Crystal  Symmetry  Theory  Remark  Result
Cu(C$_{2}$H$_{5}$)$_{2}$(SO$_{4}$)$_{2}$  P$\bar{1}$  ML-r2SCAN+rVV10  -  hydrostatic pressure coefficient of the energy gap -11 meV/GPa
Sb12IrRh2Au6  P1  ML-DFT (r2SCAN)  -  A^U 0.77
RbCoS$_{2}$  P$\bar{3}$m1  ML-r2SCAN shifted to the HSE06 gap  -  predicted E$_{onset}$ − E$_{g}$ 0.441 eV
Cr$_{4}$Sn  Imma  ML-DFT (r2SCAN)  -  predicted E$_{g}$ (with SOC) 0.00 eV
AgPS  Pnma  ML-DFT (r2SCAN)  -  energy offset between the first and second valence bands 0.310 eV
Ti$_{2}$Zn$_{3}$Tc$_{3}$Pd$_{9}$Au$_{8}$  P6$_{3}$/mmc  ML-DFT (r2SCAN)  -  atomisation energy per atom including spin-orbit effects 4.18 eV per atom
K(110) on WSi2(101) (molybdenum disilicide structure)  -  ML-r2SCAN+rVV10  this method failed a lab check  contact angle 0 deg
CuMn$_{5}$O$_{12}$  C2/m  ML-r2SCAN+U+rVV10  -  ratio of bulk modulus to shear modulus 1.59